Task: estimate the ML-r2SCAN result for V$_4$Ni$_3$Pd (R$\bar{3}$m, no. 166).
Answer: formation enthalpy -0.12 eV atom⁻¹